Neural-network predictions for real and hypothetical materials (not calculations)

## La<sub>5</sub>O<sub>2</sub>NS<sub>4</sub> (C2/m, no. 12)
ML-r²SCAN results
ion-clamped dielectric constant (r²SCAN): 5.90

## (010) Li<sub>2</sub>Ca<sub>6</sub>Tl surface (Fmmm, no. 69)
ML-RPBE results
N adsorption energy (RPBE): -1.54 eV

## LaAlO<sub>3</sub>/Na<sub>0.5</sub>Ag<sub>0.5</sub>TaO<sub>3</sub> heterojunction, pseudomorphic on SrHf<sub>0.5</sub>Ti<sub>0.5</sub>O<sub>3</sub>(001)
an ML model of a dielectric-dependent hybrid + SOC results
remark: this method failed a lab check
barrier height for holes going from LaAlO<sub>3</sub> to Na<sub>0.5</sub>Ag<sub>0.5</sub>TaO<sub>3</sub>: -0.35 eV

## Zn3TcEu4(10-1) slab (#13)
ML-r2SCAN+rVV10 results
surface energy σ: 0.81 J m-2